Surrogate-model predictions

{"compound": "CuAu-I ordered In0.5Ga0.5As", "system": "defect pair of a boron atom occupying a gallium lattice site and an iron atom occupying a gallium lattice site, ordered alloy phase", "method": "estimated HSE06 hybrid DFT", "remark": "shallow levels aren't counted", "ε(0/-) − E_v [eV]": 0.37}